Machine-learning estimates, not calculations

| formula | space group | system | functional | result |
|---|---|---|---|---|
| bulk 2H-WSe2 | - | interstitial Cr atom in the +1 charge state | surrogate r2SCAN | rate-limiting migration barrier 0.75 eV |
| SiGe, ordered as zinc blende (the real alloy is random) | - | interstitial O atoms, q = -2 | estimated HSE06 | migration barrier 1.91 eV |
| rhombohedral LaAlO3 | - | Zr in interstitial configuration [+4] | ML-estimated r2SCAN | long-range migration barrier 2.76 eV |
| bcc W | - | Mn_W-V_W pair | ML-r2SCAN | migration barrier 1.97 eV |
| ZrO2 | P42/nmc | Au migration by the interstitial mechanism, tetragonal, charge +2 | ML-predicted r2SCAN | energy barrier for diffusion (excluding formation) 1.91 eV |
| ZnSe | - | interstitial Ta atoms in charge state +1, zinc-blende | surrogate r2SCAN | migration energy 1.1 eV |
| rhombohedral YOF | - | Sn_int carrying total charge +2 | surrogate HSE06 | long-range migration barrier 2.02 eV |
| β-Ga₂O₃ | C2/m | diffusion of interstitial vanadium, q=+2 | surrogate r2SCAN meta-GGA | migration barrier 0.95 eV |
| rutile GeO2 | - | interstitial Mn atoms in the +4 charge state | ML-r2SCAN | long-range migration barrier 1.51 eV |
| SiC | P63mc | Sn migration by the vacancy mechanism, 4H, on Si's site, paired with a vacancy of Si, charge +2 | ML-predicted r2SCAN | migration energy 6.61 eV |
| zinc-blende GaP | - | Zr atom at an interstitial site in charge state +2 | ML-predicted r2SCAN | migration enthalpy 1.74 eV |
| HfO2 | - | Ba on the Hf site paired with a Hf vacancy, q = -6, polar orthorhombic | ML-estimated r2SCAN | migration barrier 3.01 eV |
| silicon | - | Cl on interstitial sites in the -1 charge state | surrogate r2SCAN | migration barrier 1.14 eV |
| anatase TiO2 | - | interstitial Br atom carrying total charge +3 | ML-estimated HSE06 | diffusion barrier 1.39 eV |
| rhombohedral LiTaO3 | - | interstitially diffusing In, q = +1 | estimated r2SCAN | migration barrier 1.2 eV |
| SnO2 | P42/mnm | interstitial Hf in the +2 charge state, rutile | ML-HSE06 | activation energy for migration 1.93 eV |
| fluorite-type NiSi2 | - | F on the Ni site paired with a Ni vacancy | ML-predicted r2SCAN | migration barrier 2.91 eV |
| litharge-type SnO | - | Zr(i)(+2) | ML-predicted r2SCAN | long-range migration barrier 1.11 eV |
| zinc-blende GaSb | - | Sc_Ga-V_Ga pair [-3] | estimated r2SCAN | activation energy for migration 1.91 eV |
| ZnTe | F-43m | Zr in interstitial configuration with charge +4, zinc-blende | ML-estimated r2SCAN | migration barrier 1.62 eV |
| α-Al2O3 | - | W_Al–V_Al pair carrying total charge 0 | estimated r2SCAN | long-range migration barrier 3.01 eV |
| HfSiO4 | - | Te on the O site paired with a O vacancy, q = -2, zircon-type | surrogate r2SCAN | rate-limiting migration barrier 4.48 eV |
| Y2O3 | Ia-3 | Cu_i [+2], bixbyite | ML-r2SCAN | migration enthalpy 0.87 eV |
| ZnO | - | interstitial In atoms in the +1 charge state, wurtzite | surrogate r2SCAN | hopping barrier for long-range diffusion 0.77 eV |
| CdTe | F-43m | mobile interstitial Ge in the +4 charge state, zinc-blende | estimated r2SCAN | energy barrier for diffusion (excluding formation) 1.26 eV |
| MoS2 | - | Ru_i with charge +3, bulk 2H | ML-predicted HSE06 | diffusion barrier 1.47 eV |
| MgO | Fm-3m | Na on interstitial sites, q = +1, rock-salt | estimated HSE06 | migration barrier 1.04 eV |
| bixbyite In2O3 | - | Ru atom at an interstitial site with charge +1 | surrogate r2SCAN | long-range migration barrier 1.29 eV |
| NiSi | Pnma | La_Ni + V_Ni complex, orthorhombic | ML-estimated r2SCAN | long-range migration barrier 2.72 eV |
| α-quartz SiO2 | - | Br interstitial in the +1 charge state | ML-predicted HSE06 | migration energy 0.58 eV |
| germanium | - | diffusing Cr interstitials with charge +3 | ML-predicted r2SCAN | migration enthalpy 0.92 eV |
| Al | - | Te_Al bound to a nearest-neighbour Al vacancy, fcc | ML-estimated r2SCAN | migration barrier 0.99 eV |